Properties predicted by machine learning for real and hypothetical materials (not simulated directly).

monolayer PtS2 on NiAl(110) by ML-r²SCAN+rVV10 => ideal work of separation (unrelaxed) 1.35 J/m^2
monolayer WSi2N4 on a Fe (110) electrode by ML-r²SCAN+rVV10 => ideal work of separation (unrelaxed) 0.44 J/m^2
monolayer HfSe2 on a TiC (100) electrode by ML-r²SCAN+rVV10 => ideal work of separation (unrelaxed) 0.48 J/m^2
monolayer PtSe2 on a CuZn (110) electrode by ML-r²SCAN+rVV10 => ideal work of separation (unrelaxed) 0.92 J/m^2
monolayer HfSe2 on a Cr (110) electrode by ML-r²SCAN+rVV10 => ideal work of separation (unrelaxed) 1.88 J/m^2
monolayer h-BN on a ZrC (100) electrode by ML-r²SCAN+rVV10 => ideal work of separation (unrelaxed) 0.36 J/m^2
monolayer MoTe2 on an Al (111) electrode by ML-r²SCAN+rVV10 => ideal work of separation (unrelaxed) 0.43 J/m^2
monolayer WS2 on VN(100) by ML-r²SCAN+rVV10 => ideal work of separation (unrelaxed) 0.57 J/m^2
monolayer ZrS3 on Os(10-10) by ML-r²SCAN+rVV10 => ideal work of separation (unrelaxed) 4.11 J/m^2
monolayer PbI2 on Pd(100) by ML-r²SCAN+rVV10 => ideal work of separation (unrelaxed) 1.61 J/m^2
monolayer arsenene on a VTe2 electrode by ML-r²SCAN+rVV10 => ideal work of separation (unrelaxed) 0.26 J/m^2
monolayer MoSe2 on Mg(0001) by ML-r²SCAN+rVV10 => ideal work of separation (unrelaxed) 0.50 J/m^2
monolayer WS2 on an Ag (111) electrode by ML-r²SCAN+rVV10 => ideal work of separation (unrelaxed) 0.63 J/m^2
monolayer ZrNCl on a Cr (100) electrode by ML-r²SCAN+rVV10 => ideal work of separation (unrelaxed) 1.36 J/m^2
monolayer SnS2 on Ti3C2Cl2 by ML-r²SCAN+rVV10 => ideal work of separation (unrelaxed) 0.23 J/m^2
monolayer WSSe (Se side down) on a HfSiS electrode by ML-r²SCAN+rVV10 => ideal work of separation (unrelaxed) 0.30 J/m^2